Calculated results with some random noise added

BN (F-43m), +2 state of N-site S with an adjacent N vacancy, zinc-blende
functional: approximate HSE06
migration energy (in all three dimensions): 7.36 eV

2H-MoS2 (P63/mmc), O on S's site next to P on S's site
functional: approximate HSE06
depth of the 0/-1 level below the CBM: 1.57 eV

β-Ga2O3, Mo on interstitial sites [+2], unpaired electrons: 2
functional: approximate r2SCAN
remark: In r2SCAN a form with the displaced host atom further from the guest, or the host further rearranged, lies up to 0.3 eV below the lowest compact form
energy barrier for diffusion (excluding formation) (along [0 1 0]): 1.66 eV

HfZrO4 (Pc), Al on Hf's site next to a vacancy of O, an ordered alloy
functional: approximate HSE06
energy gain upon Al_Hf(0) + v_O(+2) → Al_Hf–v_O(+2): 0.73 eV

wurtzite ZnO (P63mc), complex of Ag substituting for Zn and the S_O substitutional defect at nearest-neighbour separation
functional: approximate HSE06
binding energy (positive if they attract) (Fermi level at the conduction band's bottom): 0.45 eV

Au (Fm-3m), Mg_Au–V_Au pair, fcc
functional: approximate r2SCAN
hopping barrier for long-range diffusion (in all three dimensions): 0.49 eV

silicon, Ge on the Si sublattice directly beside an empty Si lattice site
functional: approximate HSE06
binding energy (positive if they attract) (Fermi level at mid-gap): 0.2 eV

w-AlN, Zr-on-Al substitution and Zn substituting for Al on neighbouring sites
functional: approximate HSE06
depth of the 0/-1 level below the CBM: 0.57 eV

m-HfO2, Mg_Hf-V_O complex
functional: approximate HSE06
transition level for -1/-2 relative to the VBM: 4.78 eV

InGaZnO4 (P2/m), H interstitial as a nearest neighbour of a single In vacancy, an ordered alloy
functional: approximate HSE06
-1/-2 thermodynamic level (from VBM): 2.06 eV

2H-WS2, Mo_W substitutional defect with the V_W defect as its nearest neighbour
functional: approximate HSE06
complex binding energy for total charge -1: -0.35 eV

zinc-blende GaP (F-43m), nitrogen at a phosphorus site paired with sulfur replacing a phosphorus atom
functional: approximate HSE06
binding energy (attraction positive) for N_P(0) + S_P(+1) → N_P–S_P(+1): 0.2 eV

monoclinic ZrO2 (P21/c), complex of substitutional Sc on the Zr sublattice and a missing O atom
functional: approximate HSE06
charge-conserving binding energy for Sc_Zr(0) + v_O(+2) → Sc_Zr–v_O(+2): 0.58 eV

zinc-blende SiGe (F-43m), complex of As in place of one Si atom and an As_Si substitution, an ordered alloy
functional: approximate HSE06
remark: As_Si–As_Si can rearrange into a lower defect
binding energy for As_Si(+1) + As_Si(+1) + e⁻ → As_Si–As_Si(+1): -0.19 eV

bixbyite In2O3, complex of Ga on the In sublattice and an empty In lattice site at nearest-neighbour separation
functional: approximate HSE06
remark: Ga_In–v_In(+2) can rearrange into a lower defect; the host may rearrange around Ga_In–v_In(+2); the host may rearrange around Ga_In–v_In(+1)
transition level above valence band (+2/+1): 0.88 eV

GaSb (F-43m), Pd interstitial, q = 0, zinc-blende
functional: approximate r2SCAN
energy barrier for diffusion (excluding formation) (in all three dimensions): 0.74 eV